# Learned estimates of DFT results for known or invented materials (not calculations)

AgCo4Sr5 (P4/mmm) by ML-r2SCAN+rVV10 => heat of formation 0.13 eV per atom
SrNpN3 (C2/m), Np migration by the interstitial mechanism, charge: 2, path: the easiest by ML-HSE06 on a learned potential's paths => migration barrier 1.27 eV